Approximate values: calculated results with some random noise added.

If you need the E(2+/1+) - E<sub>VBM</sub> for a La-for-Zr substitution neighboring H in an interstitial position (La<sub>Zr</sub>–H<sub>i</sub>) in monoclinic zirconium(IV) oxide (remark: the host may rearrange around La_Zr–H_i(+2)), approximate PBE0 gives 0.5 eV.
Approximate PBE0 E(1−/3−) - E<sub>VBM</sub> for Ca on Zr's site next to La on Zr's site in monoclinic ZrO2 (P21/c) (remark: the host may rearrange around Ca_Zr–La_Zr(-1)): 2.38 eV.
Evaluating the E(0/1−) - E<sub>VBM</sub> for a S-for-O substitution neighboring a S-for-O substitution (SO–SO) in α-quartz silicon(IV) oxide (remark: at or just beyond a band edge in HSE06) with approximate r²SCAN gives 7.2 eV.
Turning to a Ti-for-Hf substitution (TiHf) in monoclinic hafnium zirconate (HfZrO<sub>4</sub>) (Pc, No. 7, ordered alloy structure) (remark: the host may rearrange around Ti_Hf(+2)), the approximate r²SCAN E(2+/1+) - E<sub>VBM</sub> amounts to about -0.17 eV.
In the case of a N-for-O substitution neighboring a Si-for-Y substitution (NO–SiY) in cubic yttrium sesquioxide (Ia-3, No. 206), the E(4+/3+) - E<sub>VBM</sub> from approximate HSE is about 1.3 eV.
When a substitutional Sn impurity neighboring a substitutional Te impurity (SnSi–TeSi) in elemental silicon (Si) is treated with approximate HSE, the E(1+/0) - E<sub>VBM</sub> is 0.31 eV.
The predicted E(2+/1+) - E<sub>VBM</sub> for Au on Si's site next to Te on Si's site in diamond cubic Si (Fd-3m) (remark: at or just beyond a band edge in HSE06), using approximate r²SCAN, is about -0.53 eV.
The table lists the approximate r²SCAN E(1+/1−) - E<sub>VBM</sub> for Si on N's site in beta-Si3N4 (P63/m) as 2.5 eV.
The approximate r²SCAN E(1+/0) - E<sub>VBM</sub> for a Ti-for-Hf substitution neighboring Li in an interstitial position (Ti<sub>Hf</sub>–Li<sub>i</sub>) in monoclinic hafnium(IV) oxide is 2.97 eV.
The approximate r²SCAN value of the E(0/1−) - E<sub>VBM</sub> for an O-for-C substitution neighboring a Si vacancy defect (OC–VSi) in 4H-carborundum (P6<sub>3</sub>mc, No. 186) is 1.56 eV.
Applied to Ge on Zr's site next to La on Zr's site in monoclinic ZrO2 (P21/c), approximate r²SCAN gives the E(1−/3−) - E<sub>VBM</sub> as 3.45 eV.
